Estimates for ideal, clean interfaces

Ti$_2$N(110) with a VB(010) overlayer / ML-predicted r2SCAN+rVV10 / separation work 5.2 J m-2
Al(001) on TaC(001) (rock salt structure) / ML-predicted r2SCAN+rVV10 (remark: this method has passed no lab check, and failed one on pairs that react) / ideal work of separation (W$_{sep}$) 1.7 J m-2
Fm-3m TiN(100) on Fm-3m SrCl2(111) / ML-predicted r2SCAN+rVV10 (remark: this method failed a lab check: work of separation) / separation work 0.3 J m-2
cubic ZnS(110) with a CoAsS(010) overlayer / ML-predicted r2SCAN+rVV10 / separation work 0.3 J m-2
TiN(001) bonded to MoN-terminated MoN(11$\bar{2}$0) / ML-predicted r2SCAN+rVV10 (remark: this method has passed no lab check, and failed one on pairs that react) / ideal work of separation (W$_{sep}$) 3.3 J m-2
AuZn(110) with a Sb$_2$Te(0001) overlayer / ML-predicted r2SCAN+rVV10 / separation work 0.8 J m-2
BeTe(110) with a BaMoO$_4$(001) overlayer / ML-predicted r2SCAN+rVV10 / separation work 0.6 J m-2
NaInS$_2$(10$\bar{1}$1) with a RuAl(100) overlayer / ML-predicted r2SCAN+rVV10 (remark: this method failed a lab check: work of separation) / separation work 2.5 J m-2
I4/mmm Bi2O2Se(112) on P42/mnm ZnF2(101) / ML-predicted r2SCAN+rVV10 / separation work 0.5 J m-2
Fe$_3$C(110) with an Al(100) overlayer / ML-predicted r2SCAN+rVV10 / separation work 3.3 J m-2
Nb$_5$Se$_4$(110) with a ZrRu(100) overlayer / ML-predicted r2SCAN+rVV10 / separation work 2.7 J m-2
VTc(110) with a Ta$_2$Si(112) overlayer / ML-predicted r2SCAN+rVV10 / separation work 4.7 J m-2